Estimates, from a fitted model

For each compound: ML-estimated elastic modulus [GPa]; ML-estimated formation enthalpy [eV/atom]; ML-estimated volume per atom V₀ [Å³]
Sn<sub>0.6</sub>Rh<sub>3.4</sub> is 263 -0.15 14.6
Si<sub>2</sub>As<sub>2</sub>O is 58 -0.84 20
MnCo<sub>0.31</sub>Ni<sub>1.69</sub>Si (#225) is 186 -0.45 11.9
EuTe<sub>3</sub> is 50 -0.98 31
Fe<sub>5</sub>Si<sub>0.86</sub>Ge<sub>0.14</sub>B<sub>2</sub> is 266 -0.30 9.9
K<sub>3</sub>Na<sub>4</sub>Si<sub>4</sub>Cl<sub>3</sub>O<sub>22</sub> is 56 -1.75 13.3
Ti<sub>0.9</sub>Nb<sub>0.1</sub>C is 469 -0.96 10.6
H<sub>7</sub>Nb<sub>3</sub>In<sub>7</sub>N<sub>3</sub> is 93 -0.20 14.0
Y<sub>5</sub>Si<sub>1.6</sub>Sn<sub>1.4</sub> is 131 -0.84 26
EuCaSi is 63 -0.64 29